Surrogate-model predictions

film of Cs₂ZrCl₆(110) on Sc₂S₃(001) by surrogate r²SCAN+rVV10 → work of separation 0.42 J/m2
film of cubic TaN(100) on CrB(010) by surrogate r²SCAN+rVV10 → work of separation 3.7 J/m2
Pm-3m LuPd(100) on Pm-3m NbO(110) by surrogate r²SCAN+rVV10 → work of separation 2.73 J/m2
film of LaMg₃(110) on K₂Se₃(010) by surrogate r²SCAN+rVV10 (remark: this method failed a lab check: work of separation) → work of separation 2.4 J/m2
film of InGaP₂(100) [zincblende (110)] on MgO(100) by surrogate r²SCAN+rVV10 → work of separation 0.42 J/m2
film of TaO₂(101) on Cu₃Sn(100) by surrogate r²SCAN+rVV10 → work of separation 1.88 J/m2
film of Au(111) on VRh₃(111) by surrogate r²SCAN+rVV10 → work of separation 3.32 J/m2
film of Mo₃B₂(100) on PtO₂(010) by surrogate r²SCAN+rVV10 (remark: this method failed a lab check: work of separation) → work of separation 4.46 J/m2
film of Ta₂C(0001) on fcc Co(100) by surrogate r²SCAN+rVV10 → work of separation 5.28 J/m2
F-43m AlSb(100) on Fm-3m MgO(100) by surrogate r²SCAN+rVV10 → work of separation 0.74 J/m2
film of TaGe₂(101̄1) on Er(0001) by surrogate r²SCAN+rVV10 → work of separation 3.24 J/m2
film of YF₃(101) on Bi₂Te₃(0001) by surrogate r²SCAN+rVV10 → work of separation 0.22 J/m2
interface between Fe(110) and polar orthorhombic hafnia-structured ZrO₂(110) by surrogate r²SCAN+rVV10 (remark: this method failed a lab check: a work of adhesion's change between two substrates) → work of separation 2.13 J/m2
film of HfSiS(001) on Pr₂O₂S(011̄1) by surrogate r²SCAN+rVV10 (remark: this method failed a lab check: work of separation) → work of separation 0.46 J/m2
Pbcn V2C(110) on P4/mmm FeNi(101) by surrogate r²SCAN+rVV10 → work of separation 4.16 J/m2
interface between Pd(111) and ScN(001) by surrogate r²SCAN+rVV10 (remark: this method failed its lab check) → work of separation 2.16 J/m2
film of TiSi₂(010) (Cmcm) on Ir₃Si₄(100) by surrogate r²SCAN+rVV10 → work of separation 3.45 J/m2
film of Ru₇B₃(0001) on Rh(111) by surrogate r²SCAN+rVV10 → work of separation 4.92 J/m2
Al(001) on B-ended MgB2(0001) (aluminium diboride structure) by surrogate r²SCAN+rVV10 (remark: this method has passed no lab check, and failed one on pairs that react) → work of separation 4.03 J/m2
interface between Au(001) and HfSiO₄(101) by surrogate r²SCAN+rVV10 (remark: this method failed a lab check: a work of adhesion's change between two substrates) → work of separation 0.95 J/m2
Im-3m Nb(110) on Fm-3m Fe3Si(100) by surrogate r²SCAN+rVV10 → work of separation 4.83 J/m2
interface between Ta(110) and Ca-ended CaZrO₃(010) by surrogate r²SCAN+rVV10 (remark: this method failed a lab check: a work of adhesion's change between two substrates) → work of separation 1.68 J/m2
film of Pt₂Si(112) on LaCuOSe(100) by surrogate r²SCAN+rVV10 (remark: this method failed a lab check: work of separation) → work of separation 1.16 J/m2
interface between W(110) and NaCl(110) by surrogate r²SCAN+rVV10 (remark: this method failed a lab check: a work of adhesion's change between two substrates) → work of separation 0.64 J/m2
film of LuMg(110) on Ge(100) by surrogate r²SCAN+rVV10 (remark: this method failed a lab check: work of separation) → work of separation 2.42 J/m2
film of NbTe₂(101̄) on cubic C(100) by surrogate r²SCAN+rVV10 (remark: this method failed a lab check: work of separation) → work of separation 1.33 J/m2
film of InF₃(011̄2) on MgF₂(100) by surrogate r²SCAN+rVV10 → work of separation 0.98 J/m2
Fm-3m Au(111) on Fd-3m YRh2(100) by surrogate r²SCAN+rVV10 → work of separation 3.21 J/m2
film of TiSi₂(021) (Cmcm) on NaInSe₂(101̄1) by surrogate r²SCAN+rVV10 (remark: this method failed a lab check: work of separation) → work of separation 0.9 J/m2
interface between Ce(111) and RuB₂(110) by surrogate r²SCAN+rVV10 (remark: this method has passed no lab check, and failed one on pairs that react) → work of separation 3.76 J/m2
film of BaNb₄O₆(100) on TiAlN₂(110) [rock salt (100)] by surrogate r²SCAN+rVV10 → work of separation 4.04 J/m2
interface between Au(111) and ZnF₂(100) by surrogate r²SCAN+rVV10 (remark: this method has passed no lab check, and failed one on pairs that react) → work of separation 0.39 J/m2